Estimated by a model fitted to DFT

Compound; Theory; Remark; Work of separation [J/m²]
Pb(001)–ZnO(10−10) interface; estimated r²SCAN+rVV10; this method failed a lab check: a work of adhesion's change between two substrates; 0.74
Sb2Te(0001) (P-3m1)/TiAl3(101) (I4/mmm) junction; estimated r²SCAN+rVV10; -; 1.43
Pnma LaGaO3(100) on F-43m VFeSb(110); estimated r²SCAN+rVV10; -; 2.25
Co(0001) on Ti2N(101) (anti-rutile structure); estimated r²SCAN+rVV10; this method has passed no lab check, and failed one on pairs that react; 3.31